Output of a DFT surrogate for known or invented materials:

Formula  Symmetry  System  Functional  Remark  Result
junction between NaNb0.5Ta0.5O3 and K0.5Ag0.5Ta0.25Nb0.75O3 on a (001) LaScO3 substrate  -  -  an ML model of a dielectric-dependent hybrid + SOC  this method failed a lab check  CBO (K0.5Ag0.5Ta0.25Nb0.75O3 relative to NaTa0.5Nb0.5O3) -0.37 eV
a-As6Se78S16  -  -  ML-r2SCAN+rVV10  a learned potential made the glass  modulus of elasticity 11.2 GPa
a-Sn10Ge54Se36  -  -  ML-r2SCAN+rVV10  a learned potential made the glass  modulus of elasticity 44.8 GPa
InAmLa2Te2(10-11) slab  R-3  -  an ML model of the study of adsorption in HSE06+D4 (starting from r2SCAN's structures)  -  OH adsorption energy (HSE06+D4) -1.81 eV
P2Te2O9  Cc  substitutional hydrogen on the oxygen site (H_O)  ML-DD-RSH-CAM  further charges may be stable  donor level (0/+1) above E_v 4.66 eV
Ca2GeAu6F36  P21  -  ML-HSE06 hybrid DFT  -  electronic contribution to the dielectric constant 2.38
junction between Mg0.3125Cd0.125Zn0.5625O and Ga0.5Al0.5N on a (0001) GaN substrate  -  -  ML-HSE06 + SOC  this method failed a lab check  VBO (Mg0.3125Cd0.125Zn0.5625O relative to Al0.5Ga0.5N) 0.18 eV
BaSe2S(111) slab  P-421m  -  ML-r2SCAN meta-GGA  -  surface energy γ 0.36 J m-2
amorphous Hf92Al8 oxynitride with 50% N  -  -  ML-r2SCAN+rVV10  a learned potential made the glass  formation energy per atom (E_form) -2.66 eV atom⁻¹
junction between Y0.5La0.5InO3 and CaHfO3 on a (001) PbSn0.75Ti0.25O3 substrate  -  -  an ML model of a dielectric-dependent hybrid + SOC  this method failed a lab check  CBO (CaHfO3 relative to La0.5Y0.5InO3) 1.22 eV
Mo3Si/6H-SiC(000-1) stack  -  -  ML-r2SCAN with HSE06 band edges  this method failed a lab check  electron Schottky barrier 1.22 eV
Hf2NiS4  Cm  -  ML-r2SCAN meta-GGA  -  shear modulus μ 46.2 GPa
scandium orthoniobate (ScNbO4)  I41/a  migration of the scandium vacancy, ion charge: 3, path: the easiest  ML-r2SCAN on a learned potential's paths  -  barrier height for migration 2.62 eV
P6/mmm YB2(11-20) on P63/mmc WS2(0001)  -  -  ML-r2SCAN+rVV10  this method failed a lab check  work per unit area to separate the interface into two free surfaces 0.81 J m-2
K2TlHIrSe4F3  C2221  -  ML-r2SCAN+rVV10  -  estimated bandgap energy 1.44 eV
a-SiO2/Bi3Au interface  -  -  ML-r2SCAN meta-GGA  a learned potential made the glass  W_sep (unrelaxed) 0.04 J m-2
V2MnSnTe4  I-42m  (102) surface, from the bulk band edges  ML-HSE06 hybrid DFT  -  valence band maximum below the vacuum level 5.13 eV
amorphous Ge44Sn11S32Te13  -  -  ML-r2SCAN+rVV10  a learned potential made the glass  formation energy per atom (E_form) -0.12 eV atom⁻¹
Mg2V2O7  P-1  Mg vacancy, in the growth that favours it most  ML-r2SCAN with HSE06 band edges  further charges may be stable  defect formation energy with E_F halfway between the VBM and CBM 2.74 eV
Ag4BaS3(150) slab  Cmcm  from the bulk band edges  ML-HSE06 hybrid DFT  -  valence band maximum below the vacuum level 4.87 eV
monolayer ZrS3 on TiSe2  -  -  ML-r2SCAN+rVV10  -  W_ad (unrelaxed) 0.28 J m-2
P63/mmc Sc2O2S(0001)/I4/mcm Ba3SiO5(001) interface  -  -  ML-r2SCAN+rVV10 with HSE06 band edges  -  VBO (Sc2O2S relative to Ba3SiO5) -0.42 eV
SrCa2RuH8  P-1  -  ML-r2SCAN meta-GGA  -  shear modulus μ 31.9 GPa
Ti-doped hcp-Co at 850 K  -  -  ML-r2SCAN meta-GGA  -  grain boundary segregation free energy -0.30 eV
junction between InAs and In0.25Al0.75P0.5Sb0.5 on a (001) In0.5625Ga0.4375As substrate  -  -  ML-HSE06 + SOC  this method failed a lab check  CBO (In0.25Al0.75P0.5Sb0.5 relative to InAs) 1.00 eV
Na3ScSe3  P213  (210) surface, from the bulk band edges  ML-r2SCAN+rVV10  -  valence band maximum below the vacuum level 4.92 eV
ordered RbI0.25Br0.75  Cmmm  -  ML-r2SCAN+rVV10  -  conduction-band effective mass 0.37 mₑ
P-6m2 WN(0001) on top of I-42d AgInTe2(110)  -  -  ML-r2SCAN+rVV10  this method failed a lab check  work per unit area to separate the interface into two free surfaces 2.38 J m-2
Mn4O3F5  Cmcm  -  ML-HSE06 hybrid DFT  -  electronic contribution to the dielectric constant 4.35
P-3m1 PtSe2(0001) on Ibam Ba2ZnSb2(110)  -  -  ML-r2SCAN+rVV10 with HSE06 band edges  this method failed a lab check  electron Schottky barrier 0.63 eV
a-Ga8Se61S31  -  -  an ML model of a learned potential  -  density ρ 3.56 g/cc
Zn(10-10)–single-layer TiS3 interface  -  -  ML-r2SCAN+rVV10  -  W_ad (unrelaxed) 0.45 J m-2